# A fitted model's guesses for materials that may not exist

| Crystal | Symmetry | Case | Functional | Remark | Result |
|---|---|---|---|---|---|
| Y2In3Sb15O30 | P1, no. 1 | V_O^0, O-rich | ML-r2SCAN | - | energy of formation 2.40 eV |
| amorphous Hf0.8Sc0.2O1.38P0.35 on GaN | - | - | ML-r2SCAN with hybrid band edges | a learned potential made the glass; this method failed a lab check | ΔEc (Hf0.8Sc0.2O1.38P0.35 relative to GaN) 1.32 eV |
| film of Pt(111) on B-terminated HfB2(0001) | - | - | ML-r2SCAN+rVV10 | this method failed a lab check | work of interfacial separation per unit area 4.57 J m⁻² |
| LaAlxY1−xO3 (x = 0.5)/BaTixGe1−xO3 (x = 0.25) heterojunction on BaSnO3(001) | - | - | an ML model of a dielectric-dependent hybrid + SOC | this method failed a lab check | conduction band discontinuity ΔEc (positive if higher in BaTi0.25Ge0.75O3) -3.54 eV |
| a-Te43Se41Ga16 | - | - | ML-r2SCAN+rVV10 | a learned potential made the glass | density ρ 5.14 g cm⁻³ |
| Ga3Sn | Pm-3m, no. 221 | V_Sn^0, Sn-rich | ML-r2SCAN | - | energy of formation -0.05 eV |
| MoC(10-10) (P-6m2)/Ti3InN(100) (Pm-3m) | - | - | ML-r2SCAN+rVV10 | this method failed a lab check | interface separation energy 5.13 J m⁻² |
| NdTe(100) (Fm-3m)/Ca4Al6O13(100) (I-43m) | - | - | ML-r2SCAN+rVV10 | this method failed a lab check | interface separation energy 0.76 J m⁻² |
| Mn3B4H18C2N6O12 | P21, no. 4 | - | ML-r2SCAN+U+rVV10 and HSE06 | - | electronic dielectric constant 2.55 |
| Lu2Zn2O5/MoS2 monolayer gate stack | - | - | ML-r2SCAN with hybrid band edges | a learned potential made the glass; this method failed a lab check | ΔEc (Lu2Zn2O5 relative to MoS2) 1.97 eV |
| Pm-3m Sr3SnO(100) on I-42d CaGeN2(001) | - | - | ML-r2SCAN+rVV10 with HSE06 band edges | this method failed a lab check | Schottky barrier to the conduction band 2.35 eV |
| BaGe on Si(001), with segregated Al | - | - | ML-r2SCAN | - | interface energy per unit area 0.36 J m⁻² |
| a-Zn0.8Mg0.2O0.49N0.34 | - | - | ML-r2SCAN with HSE06's shift | a learned potential made the glass; this method failed a lab check | predicted optical band gap (Tauc) 2.00 eV |
| HfRu5Cu2 | I4/mmm | (114) surface | ML-BEEF-vdW, on RPBE's structures | - | BEEF-vdW oxygen adsorption energy E_ads -0.97 eV |
| amorphous Ge12Ga9As10Se69 | - | - | an ML model of a learned potential | - | density ρ 4.19 g cm⁻³ |
| Ni2Pd3Pt3 | Immm, no. 71 | - | ML-HSE06 | - | predicted bandgap 0.00 eV |
| RbAuTi2Nb2O10 | P21/m, no. 11 | - | ML-r2SCAN | - | ion-clamped dielectric constant (r²SCAN) 4.43 |
| Nb(110) contact to SnSe monolayer | - | - | ML-r2SCAN+rVV10 | - | unrelaxed W_sep 4.10 J m⁻² |
| CsYCdTe3(010) slab | Cmcm, no. 63 | - | ML-r2SCAN | - | IP 2.90 eV |
| YAlSe3 | Pnma, no. 62 | - | ML-r2SCAN | - | ΔEf -1.57 eV atom⁻¹ |
| interface between AgSn and SiO2 | - | - | ML-r2SCAN | a learned potential made the glass; this method failed a lab check | effective gate work function φm,eff 4.16 eV |
| Co5Cu14Ni21Pt17 | Fmmm, no. 69 | - | ML-r2SCAN | - | ΔEf -0.10 eV atom⁻¹ |
| Zr7Sc12C14N2 | Cm | - | ML-r2SCAN+rVV10 | - | incompressibility 167 GPa |
| CsNa2BTe3 | C2/c, no. 15 | - | ML-r2SCAN | - | ion-clamped dielectric constant (r²SCAN) 4.38 |
| MgPdBi2(111) slab | Amm2, no. 38 | - | ML-r2SCAN+rVV10 | - | surface energy per unit area 0.64 J m⁻² |
| a-ZrO2-SiO2-HfO2 (molar ratio 46:28:26) | - | - | ML-r2SCAN+rVV10 | a learned potential made the glass | Young's modulus of elasticity 114 GPa |
| Cu2GaAl2 | Pmmn, no. 59 | - | ML-r2SCAN | without LO-TO splitting | highest optical phonon frequency at Γ 328 cm^-1 |
| KTaxNb1−xO3 (x = 0.5)/LaGaxIn1−xO3 (x = 0.75) heterojunction on KTa0.25Sb0.75O3(001) | - | - | an ML model of a dielectric-dependent hybrid + SOC | this method failed a lab check | valence band discontinuity ΔEv (positive if higher in KTa0.5Nb0.5O3) 0.01 eV |
| K4Gd2I3Cl9(100) slab | P4mm, no. 99 | - | ML-r2SCAN | - | surface energy per unit area 0.14 J m⁻² |
| film of TiAl(101) on KMgF3(110) | - | - | ML-r2SCAN+rVV10 | this method failed a lab check | work of interfacial separation per unit area 0.80 J m⁻² |
| a-Si24.3Ge8Ba4O54.2N9.6 | - | - | ML-r2SCAN+rVV10 | a learned potential made the glass | Young's modulus of elasticity 72 GPa |
| SiPF(010) slab | Pca21, no. 29 | - | ML-r2SCAN | - | IP 7.38 eV |